# Surrogate-model predictions for possibly hypothetical materials

compound & space group & case & functional & remark & result \\
\hline
β-In0.25Ga1.75O3/β-Al1.25In0.25Ga0.5O3 on β-Al1.5In0.5O3(001) & - & - & an ML model of a dielectric-dependent hybrid with spin–orbit coupling & this method failed a lab check & conduction band discontinuity ΔE_c (positive if higher in β-Al₁.₂₅In₀.₂₅Ga₀.₅O₃) 0.81 eV \\
PbCa₂O₃ & No. 71 & - & ML-r2SCAN & - & low-frequency dielectric constant 43.2 \\
C₄H₁₀BaN₈O₆ & No. 2 & - & ML-r2SCAN and PBEsol & - & ε_∞ 3.23 \\
SrBi₂Te₄ & No. 62 & - & ML-r2SCAN+rVV10 & without LO-TO splitting & ω_max(Γ) 151 cm-1 \\
Ac₂CuMnO₆ & No. 12 & - & ML-r2SCAN+U & - & predicted E_g 0.78 eV \\
LaGd₃GaReO₁₁ & No. 11 & - & ML-r2SCAN & - & m_h* 5.0 mₑ \\
Al₃Zn₂CdB₆Sb₁₅ & No. 1 & - & ML-r2SCAN+rVV10 & - & formation enthalpy 0.03 eV per atom \\
La2Hf2MnNi3Ag2 & P1 & (01-1) surface & ML-r2SCAN & - & work function Φ 3.31 eV \\
a-AlO₁.₂₉N₀.₁₄/Si interface & - & - & ML-r2SCAN with hybrid band edges & a learned potential made the glass; this method failed a lab check & conduction band discontinuity ΔE_c (positive if higher in Al₁O₁.₂₉N₀.₁₄) 1.41 eV \\
2L 3R-CrS₂ & - & - & ML-r2SCAN+rVV10 & this method failed a lab check & work of separation W_sep 0.387 J/m² \\
DyCo2Si2 & I4/mmm & - & ML-r2SCAN & 4f levels left out & predicted E_g 0.00 eV \\
CaWNF₅ & No. 75 & - & ML-r2SCANh & - & low-frequency dielectric constant 6.27 \\
VNi₃Al₂ & No. 123 & - & ML-r2SCAN & - & predicted E_g 0.00 eV \\
Mg2AuGa8 & P4/mmm & - & ML-r2SCAN & - & formation enthalpy -0.03 eV per atom \\
amorphous Hf72La18Co10 oxide & - & - & ML-r2SCAN & a learned potential made the glass & ε(0) 20.2 \\
(101)-oriented Gd₅Mo₂O₁₂ surface & No. 1 & - & ML-r2SCAN+U & - & surface energy γ 1.06 J/m² \\
melt-quenched amorphous hafnium zirconium silicon oxide (Zr/(Hf+Zr+Si) = 0.28, Si/(Hf+Zr+Si) = 0.18) & - & - & ML-r2SCAN+rVV10 & a learned potential made the glass & E-modulus 129 GPa \\
melt-quenched amorphous BaHfOx (Ba:Hf = 58:42) & - & - & ML-r2SCAN with HSE06's shift & a learned potential made the glass; this method failed a lab check & predicted Tauc gap 4.88 eV \\
Y₂MoO₄(SeO₃)₂ & No. 62 & - & ML-r2SCAN & - & rigidity modulus 35.4 GPa \\
Ag4CdFe2TiO8 & C2/m & - & ML-r2SCANh & - & ε_∞ 6.09 \\
(031)-oriented Mg₁₂Ni₂₃VO₃₆ surface & No. 8 & from the bulk band edges & ML-r2SCAN+U & - & VBM depth below vacuum 3.31 eV \\
(100)-oriented NaGaSe₂ surface & No. 140 & - & ML-r2SCAN & - & surface energy γ 0.21 J/m² \\
LaY₂GaO₆ & No. 36 & - & ML-r2SCAN & - & low-frequency dielectric constant 14.6 \\
BaIn2(V2O7)2 & Cc & (010) surface, from the bulk band edges & ML-HSE06 & - & VBM depth below vacuum 9.32 eV \\